Machine-learning estimates, not calculations

Task: estimate the estimated HSE06 result for substitutional Ti on the Zn site and the Li interstitial on neighbouring sites in wurtzite ZnO (space group P63mc).
Answer: pair binding energy for a Fermi level at the valence band's top -0.97 eV

Task: estimate the ML-estimated HSE06 result for Au at a site normally held by Si and the Au_Si substitutional defect on neighbouring sites in c-Si.
Answer: binding energy, neutral complex from neutral partners 1.57 eV

Q: What does estimated HSE06 give for the F_N-Y_Ga complex in wurtzite GaN?
A: The pair binding energy (F_N(0) + Y_Ga(0) → F_N–Y_Ga(0)) is 0.8 eV.

Task: estimate the ML-HSE06 result for B on Ga's site next to interstitial K in zinc-blende GaSb.
Answer: binding energy evaluated at the valence band's top -0.05 eV

Task: estimate the ML-HSE06 result for a complex of an extra, interstitial Al atom and interstitial Co in α-Al2O3.
Answer: fixed-charge binding energy for Al_i(+1) + Co_i(+1) → Al_i–Co_i(+2) 1.05 eV

Task: estimate the surrogate HSE06 result for As at a Ga site paired with a Ga interstitial in β-Ga2O3.
Answer: binding energy (attraction positive) for As_Ga(0) + Ga_i(+3) → As_Ga–Ga_i(+3) 0.92 eV

Task: estimate the ML-HSE06 result for a nearest-neighbor pair of a F_O substitution and an As_O substitution in monoclinic HfO2.
Answer: binding energy (positive if they attract) (As_O(+5) + F_O(+1) → As_O–F_O(+6)) -0.76 eV

Task: estimate the ML-estimated HSE06 result for Cd at a site normally held by In in the first coordination shell of substitutional Sr on the In site in zinc-blende InP.
Answer: binding energy (Fermi level at mid-gap) -0.26 eV

Q: What does ML-predicted HSE06 give for a Cu atom occupying a Si site next to Si on the Hf site in HfSiO4 (space group I41/amd)?
A: The binding energy in the neutral charge state is 1.27 eV.

Task: estimate the ML-estimated HSE06 result for the nearest-neighbour pair of B substituting for Ga and the Cl_i defect in zinc-blende GaAs (space group F-43m).
Answer: binding energy of the complex formed via B_Ga(0) + Cl_i(-1) → B_Ga–Cl_i(-1) 0.35 eV

Task: estimate the ML-estimated HSE06 result for a single Pd atom replacing C paired with an extra Mn atom between lattice sites at nearest-neighbour distance in 3C-SiC (space group F-43m).
Answer: energy lowering upon pairing, Pd_C(0) + Mn_i(+1) → Pd_C–Mn_i(+1) 2.03 eV

Task: estimate the estimated HSE06 result for one H atom in an interstitial position and P on the C sublattice on neighbouring sites in diamond.
Answer: stabilization energy of the pair in P_C(+1) + H_i(+1) → P_C–H_i(+2) -1.22 eV

Q: What does ML-HSE06 give for a N atom occupying a S site beside substitutional F on the S sublattice in zinc-blende ZnS (space group F-43m)?
A: The binding energy evaluated at mid-gap is 0.68 eV.

Q: What does surrogate HSE06 give for a complex of substitutional niobium on the zinc sublattice and a tin atom occupying an indium site in InGaZnO4 (space group P2/m) (an ordered alloy)?
A: The energy gain upon Nb_Zn(+2) + Sn_In(+1) → Nb_Zn–Sn_In(+3) is -0.58 eV.

Q: What does ML-HSE06 give for a nearest-neighbor pair of interstitial Na and Ag on the Zr site in monoclinic ZrO2?
A: The binding energy for all-neutral constituents is 4.99 eV.

Task: estimate the surrogate HSE06 result for the nearest-neighbour pair of one N atom in place of a host O atom and substitutional Cd on the Si site in alpha-quartz SiO2 (space group P3221).
Answer: binding energy with pair and constituents neutral 2.77 eV

Task: estimate the surrogate HSE06 result for an interstitial Cr atom immediately neighbouring C occupying one O site in bixbyite In2O3.
Answer: binding energy (positive if they attract) (C_O(+4) + Cr_i(+1) → C_O–Cr_i(+5)) -0.85 eV

Task: estimate the estimated HSE06 result for Ga on Ge's site next to Sb on Ge's site in germanium.
Answer: fixed-charge binding energy (q = 0) 0.44 eV

Task: estimate the ML-HSE06 result for the first-neighbour pair formed by a single Nb atom replacing Ga and Ag occupying one Ga site in zinc-blende GaP.
Answer: charge-conserving binding energy for Ag_Ga(-2) + Nb_Ga(0) → Ag_Ga–Nb_Ga(-2) 0.14 eV

Q: What does surrogate HSE06 give for the 1NN complex of substitutional Sr on the La site with In occupying one La site in hexagonal La2O3?
A: The pair binding energy at total charge +1 is 0.53 eV.

Task: estimate the estimated DFT-HSE06 result for substitutional hafnium on the indium site adjacent to an interstitial vanadium atom in CuAu-I ordered In<sub>0.5</sub>Ga<sub>0.5</sub>As (an ordered alloy).
Answer: binding energy E<sub>b</sub> (Hf<sub>In</sub><sup>+</sup> + vanadium<sub>i</sub><sup>2+</sup> ⇌ (Hf<sub>In</sub>-vanadium<sub>i</sub>)<sup>3+</sup>, positive means attraction) -0.44 eV

Task: estimate the ML-HSE06 result for the first-neighbour pair formed by substitutional Sc on the Y site and the H_i defect in C-type Y2O3.
Answer: pair binding energy at total charge +1 0.21 eV

Q: What does ML-estimated HSE06 give for B on Ti's site next to W on Ti's site in rutile TiO2?
A: The binding energy (positive if they attract) (between neutral defects) is 2.84 eV.

Task: estimate the surrogate HSE06 result for substitutional Zr on the Si site as a nearest neighbour of Y substituting for Si in β-Si3N4.
Answer: binding energy when E_F lies at the conduction band's bottom -0.95 eV